To the reader: each result here is what a machine-learned model estimates the named functional would give, not a calculation or measurement. Some random noise has been added.

Entry for a single Nb interstitial at the interface of Ga on Si(110) (remark: an idealized interface): ML-r2SCAN best-site segregation energy (interface minus semiconductor interior) = -2.58 eV.
Q: What is the ML-r2SCAN minimum segregation energy (interface minus semiconductor interior, at the most favourable site) for the Sc_i defect at the plane of contact between ScGe and SiGe(001) (remark: an idealized interface)? A: -1.66 eV.
For a system consisting of the Mo3Ga/Si(110) interface with an extra Na atom between lattice sites (remark: an idealized interface), the ML-r2SCAN energy of segregation (dopant at the optimal interface site minus dopant in the semiconductor) is -1.3 eV.
The value we adopt for the ML-r2SCAN interface segregation energy of an interstitial Ta atom placed at the amorphous HfSiO4-on-Si(001) interface (remark: an idealized interface; a learned potential made the glass) is 0.3 eV.
The short answer is that the ML-r2SCAN bulk-to-interface transfer energy (dopant energy at the best interface site minus that in the semiconductor) for interstitial Zn at the interface of Ge(001) with an overlayer of La3Sn7 (remark: an idealized interface) is -2.1 eV.
Result for the vanadium interstitial at the junction of Re (hcp) and Ge(110) (remark: an idealized interface), ML-r2SCAN level, dopant segregation energy (positive if the dopant prefers the semiconductor interior to every interface site): about -2.8 eV.
